ML estimates (not simulated directly)

- rhombohedral KAsF6 (potassium hexafluoroarsenate(V)) [R-3, No. 148], (01-12) face, from the bulk band edges: ML-r²SCAN E_vac − E_VBM 10.11 eV